Neural-network predictions for real and hypothetical materials (not simulated directly)

- Tl₂SiTe₂Se (P2₁/c), (11-2) face: ML-r2SCAN+rVV10 surface energy σ 0.3 J m⁻²
- RuNiCr₁₁Sc (C2/m), (40-3) face: ML-DFT-r2SCAN surface energy σ 2.2 J m⁻²
- AgMg₂Ge₂ (C2/m): ML-DFT-r2SCAN estimated band-gap energy 0.0 eV
- La2Sn5 on Si(111), with segregated P: ML-DFT-r2SCAN specific interfacial energy 0.2 J m⁻²
- Tl₂KAsCl₆ (R-3): ML-r2SCAN+rVV10 electron effective mass m* 1.1 m₀
- BaSb₂F₁₂ (P-1), substitutional Te on the Sb site: ML-r2SCAN+rVV10 with HSE06 band edges (remark: further charges may be stable) (−1/0) thermodynamic transition level above the valence band edge 5.3 eV
- Be₃ZnCdS₅ (P1): ML-r2SCAN+rVV10 bulk modulus B 86 GPa
- amorphous Co69B21Si10: ML-DFT-r2SCAN (remark: a learned potential made the glass) gravimetric density 7.8 g/cc
- InCs₄Br₅ (I4), (103) face, from the bulk band edges: ML-DFT-HSE06 VBM depth below vacuum 5.0 eV
- CaBaSiO₄ (P2₁/m): ML-DFT-r2SCAN formation enthalpy -3.2 eV/atom
- MgS₁₋ₓSeₓ (x = 0.625)/HgₓZn₁₋ₓSe (x = 0.625) heterojunction (substrate: InP(001)): ML-HSE06 + spin-orbit coupling (remark: this method failed a lab check) valence band offset of MgS₀.₃₇₅Se₀.₆₂₅ with respect to Hg₀.₆₂₅Zn₀.₃₇₅Se -1.3 eV
- CoRu electrode on a-SiO₂: ML-DFT-r2SCAN (remark: a learned potential made the glass) work of separation with slabs frozen at the interface geometry 0.8 J m⁻²